- LaRu₂ contact on 4H-SiC (0001̄): ML-DFT (r2SCAN) interfacial energy per unit area (γ_int) 0.60 J/m²
- ScPd contact on GaAs (110): ML-DFT (r2SCAN) interfacial energy per unit area (γ_int) 0.03 J/m²
- Zr2Ni on diamond(001): ML-DFT (r2SCAN) interfacial energy per unit area (γ_int) 2.74 J/m²
- ZrB₁₂ contact on β-Ga₂O₃ (010): ML-DFT (r2SCAN) interfacial energy per unit area (γ_int) 1.01 J/m²
- Gd₃Si₅ contact on N-terminated diamond (001): ML-DFT (r2SCAN) interfacial energy per unit area (γ_int) 2.02 J/m²
- CoZn₁₃ contact on Si (001), with Sc segregation: ML-DFT (r2SCAN) interfacial energy per unit area (γ_int) 0.60 J/m²
- CaAu₅ contact on AlGaN₂ (101̄0): ML-DFT (r2SCAN) interfacial energy per unit area (γ_int) 0.79 J/m²
- Fe on AlGaN2(10-10): ML-DFT (r2SCAN) interfacial energy per unit area (γ_int) 4.22 J/m²
- VPt on AlN(0001): ML-DFT (r2SCAN) interfacial energy per unit area (γ_int) 2.08 J/m²
- Re₃B contact on AlGaN₂ (101̄0): ML-DFT (r2SCAN) interfacial energy per unit area (γ_int) 2.82 J/m²
- FeB4 on β-Ga2O3(001): ML-DFT (r2SCAN) interfacial energy per unit area (γ_int) 1.97 J/m²
- RhTe₂ contact on 6H-SiC (0001): ML-DFT (r2SCAN) interfacial energy per unit area (γ_int) 1.05 J/m²
- HfC on ZnSe(110): ML-DFT (r2SCAN) interfacial energy per unit area (γ_int) 0.41 J/m²
- Zr₅Ge₃ contact on GaAs (110): ML-DFT (r2SCAN) interfacial energy per unit area (γ_int) 0.27 J/m²
- VSb₂ contact on diamond (001): ML-DFT (r2SCAN) interfacial energy per unit area (γ_int) 4.18 J/m²
- Nb on H-terminated diamond(110): ML-DFT (r2SCAN) interfacial energy per unit area (γ_int) 1.40 J/m²
- TaSi₂ contact on diamond (001): ML-DFT (r2SCAN) interfacial energy per unit area (γ_int) 4.44 J/m²
- HfSi2 on N-terminated diamond(110): ML-DFT (r2SCAN) interfacial energy per unit area (γ_int) 4.52 J/m²
- Mo₃P contact on Si (001), with In segregation: ML-DFT (r2SCAN) interfacial energy per unit area (γ_int) 1.20 J/m²
- VAu₂ contact on InGaAs₂ (001): ML-DFT (r2SCAN) interfacial energy per unit area (γ_int) 0.70 J/m²
- YAs contact on ZnTe (001): ML-DFT (r2SCAN) interfacial energy per unit area (γ_int) 0.16 J/m²
- Zr₅Pb₃ contact on ZnO (0001̄): ML-DFT (r2SCAN) interfacial energy per unit area (γ_int) -3.10 J/m²
- Co₂Si contact on Si (110), with Mg segregation: ML-DFT (r2SCAN) interfacial energy per unit area (γ_int) 0.51 J/m²
- YPt3 on Ga2AsSb(001): ML-DFT (r2SCAN) interfacial energy per unit area (γ_int) 0.13 J/m²